Estimates, from a fitted model

Columns: ML-estimated elastic constant C12 [GPa]; ML-estimated modulus of rigidity [gigapascals]; ML-estimated heat conductivity [W/mK]; ML-estimated Debye temperature [kelvin]; ML-estimated atomic volume [Å^3]
SnTe2 = 25.4 14 1.66 150 31.5
Y2Zr7P5 = 78 77 15.6 400 19.49
cubic Mn3Al2(GeO4)3 (No. 230) = 116 80 3.96 600 10.39
Li3Br2F13 = 8.5 10 1.08 250 13.29
CsBr0.8Cl0.2 = 9.5 9 0.72 150 39.2
Sb0.95Ge0.05 = 24.3 21 5.9 200 30.1
GeC = 114 160 536 740 11.92
Pd4MnSiO2 = 136 41 12.4 250 13.16
KRbZrCl6 = 10.5 7.4 0.82 170 29.5
LiLaF4 = 54 33 4.14 370 12.79
Ca3HfTiO7 = 87 80 1.81 540 12.52
PtNbTi = 157 72 12.0 300 16.31
BaAl2Sn3O10 = 108 73 3.20 490 12.52
CSe = 4.82 3.9 6.1 120 25.8
Sn0.4Ge1.6O4 = 142 120 24.0 660 9.99
K0.4Li0.6Br = 10.4 11 1.33 200 27.3